CuAu (101)/W-ended W$_2$B (001) was studied in ML-r2SCAN+rVV10 (remark: this method failed a lab check), where its work of separation W$_{sep}$ equals 4.0 J/m2.